Learned estimates of DFT results for materials that may not exist:

## F-43m CdS(110) on P6/mmm LaCu2(0001)
ML-r²SCAN+rVV10 results
remark: this method failed a lab check
work of separation: 1.91 J/m²

## I4/mmm Y2BiO2(001)/I4/m Ba2CaWO6(110) interface
ML-r²SCAN+rVV10 results
remark: this method failed a lab check
work of separation: 1.91 J/m²

## P4/nmm ZrSiS(001)/P4/nmm PrSF(001) interface
ML-r²SCAN+rVV10 results
remark: this method failed a lab check
work of separation: 0.53 J/m²

## I41/a SrMoO4(001) on P4/nmm SmSF(001)
ML-r²SCAN+rVV10 results
remark: this method failed a lab check
work of separation: 1.09 J/m²

## R-3c Ga2O3(0001)/Fm-3m Cs2TeCl6(111) interface
ML-r²SCAN+rVV10 results
remark: this method failed a lab check
work of separation: 0.47 J/m²

## P63/mmc Ti3Al(10-10) on P41212 TeO2(110)
ML-r²SCAN+rVV10 results
remark: this method failed a lab check
work of separation: 5.26 J/m²

## C2/m NbSb2(001) on R-3m RbErS2(0001)
ML-r²SCAN+rVV10 results
remark: this method failed a lab check
work of separation: 0.33 J/m²

## P6_3/mmc BaAgSb(10-10)/Pm-3m SrTiO3(110) interface
ML-r²SCAN+rVV10 results
remark: this method failed a lab check
work of separation: 0.55 J/m²

## Pm-3m VRh3(110)/Fm-3m ScN(100) interface
ML-r²SCAN+rVV10 results
remark: this method failed a lab check
work of separation: 2.63 J/m²

## F-43m SiGe(110) on Fddd RuGa2(010)
ML-r²SCAN+rVV10 results
remark: this method failed a lab check
work of separation: 2.62 J/m²

## Fm-3m Al(110)/P4_2/mnm MgSb2O6(001) interface, fit 2
ML-r²SCAN+rVV10 results
remark: this method failed a lab check
work of separation: 4.04 J/m²

## Fm-3m K2SiF6(111)/Pmn2_1 Cu2MgSiSe4(010) interface
ML-r²SCAN+rVV10 results
remark: this method failed a lab check
work of separation: 0.20 J/m²

## Fm-3m NdTe(100)/Ia-3 In2O3(100) interface
ML-r²SCAN+rVV10 results
remark: this method failed a lab check
work of separation: 2.30 J/m²

## Cmcm CaSO4(100)/Imma Ca3GeO(110) interface
ML-r²SCAN+rVV10 results
remark: this method failed a lab check
work of separation: 0.85 J/m²

## Fm-3m SrO(100)/P4/nmm LaOBr(001) interface, fit 2
ML-r²SCAN+rVV10 results
remark: this method failed a lab check
work of separation: 0.27 J/m²

## C2/m Ni3Sn4(001)/Fddd Ag2SO4(111) interface
ML-r²SCAN+rVV10 results
remark: this method failed a lab check
work of separation: 1.20 J/m²

## Fm-3m Au(111)/I4/mmm Ba2HfS4(001) interface
ML-r²SCAN+rVV10 results
remark: this method failed a lab check
work of separation: 0.90 J/m²

## P63/mmc MnBi(10-10) on Pbcn V2C(110)
ML-r²SCAN+rVV10 results
remark: this method failed a lab check
work of separation: 2.94 J/m²

## P63mc CuI(10-10) on Fm-3m RbI(110)
ML-r²SCAN+rVV10 results
remark: this method failed a lab check
work of separation: 0.27 J/m²

## P-6m2 WC(10-10)/P-42_1m BaSe3(100) interface
ML-r²SCAN+rVV10 results
remark: this method failed a lab check
work of separation: 1.32 J/m²

## Cmcm NiB(110) on P21/c ZrO2(111)
ML-r²SCAN+rVV10 results
remark: this method failed a lab check
work of separation: 1.39 J/m²

## Pbcn CaB2O4(001) on Fd-3m Ge(100)
ML-r²SCAN+rVV10 results
remark: this method failed a lab check
work of separation: 0.47 J/m²

## Fm-3m CaF2(111)/Pnma LaYO3(110) interface
ML-r²SCAN+rVV10 results
remark: this method failed a lab check
work of separation: 0.98 J/m²

## Fm-3m SrF2(111)/F-43m CdSe(110) interface
ML-r²SCAN+rVV10 results
remark: this method failed a lab check
work of separation: 0.39 J/m²

## Pn-3m Ag2O(110)/R-3m Bi2Se3(0001) interface
ML-r²SCAN+rVV10 results
remark: this method failed a lab check
work of separation: 0.64 J/m²

## Pm-3m RuAl(110)/R-3m KTbS2(10-14) interface
ML-r²SCAN+rVV10 results
remark: this method failed a lab check
work of separation: 1.33 J/m²

## P2_1/m PbTi3O7(001)/P4_2/mnm MnO2(110) interface
ML-r²SCAN+rVV10 results
remark: this method failed a lab check
work of separation: 1.40 J/m²

## Fd-3m ZnGa2O4(110) on P41212 SiO2(001)
ML-r²SCAN+rVV10 results
remark: this method failed a lab check
work of separation: 2.52 J/m²

## Im-3m Mo(110)/P6_3/mmc MoTe2(0001) interface
ML-r²SCAN+rVV10 results
remark: this method failed a lab check
work of separation: 1.51 J/m²

## R-3m AgScO2(0001) on P42/mnm TiO2(100)
ML-r²SCAN+rVV10 results
remark: this method failed a lab check
work of separation: 0.74 J/m²

## P6_3/m Ti3Se4(11-20)/Fm-3m ZnF2(100) interface
ML-r²SCAN+rVV10 results
remark: this method failed a lab check
work of separation: 1.15 J/m²

## Fm-3m VN(100)/I-42m Cu2HgGeS4(001) interface
ML-r²SCAN+rVV10 results
remark: this method failed a lab check
work of separation: 0.85 J/m²